{"compound": "BaScSbO5", "space_group": "C2/c", "method": "ML-r2SCAN", "effective mass of holes [m0]": 2.79}
{"compound": "CuZn₂PBr₃", "space_group": "Pm", "method": "ML-r²SCAN+rVV10", "effective mass of holes [m0]": 0.76}
{"compound": "Ca4SiAs4", "space_group": "P42/nmc", "method": "ML-r²SCAN+rVV10", "effective mass of holes [m0]": 0.85}
{"compound": "YNaSe₂", "space_group": "Ama2", "method": "ML-r2SCAN", "effective mass of holes [m0]": 0.78}
{"compound": "Li₆H₄BrNB₂Pb", "space_group": "C2/c", "method": "ML-r²SCAN+rVV10", "effective mass of holes [m0]": 0.80}
{"compound": "CeCuV2O8", "space_group": "I-4m2", "method": "ML-r2SCAN", "effective mass of holes [m0]": 5.9}
{"compound": "Ba₂YVO₆", "space_group": "Fm3̄m", "method": "ML-r2SCAN", "effective mass of holes [m0]": 2.37}
{"compound": "GdSc₃O₆", "space_group": "P6₃/m", "method": "ML-r2SCAN", "effective mass of holes [m0]": 2.91}